Approximate values from a learned model

ML-r²SCAN predicts that CaBe₂As₆H₆O₂₁ [R3̄m, no. 166] (300 K) has an isotopically pure lattice thermal conductivity of 4 W/(m K).